1. (101̄)-oriented triclinic LiScU₂O₄Cl₈ surface (space group P1̄), from the bulk band edges: ML-r2SCAN+rVV10 IP 8.18 eV
2. triclinic KNa₅AlAs₃ (space group P1̄): ML-r2SCANh predicted electronic band gap 1.51 eV
3. Si2Ni2GeO6 (space group Pnma), (111) surface: ML-r²SCAN IP 5.23 eV
4. GeO₂/Ga₂O₃-doped SnO₂ glass (13.8 mol% GeO₂ and 6.4 mol% Ga₂O₃): ML-r2SCAN+rVV10 (remark: a learned potential made the glass) Young's modulus of elasticity 121 GPa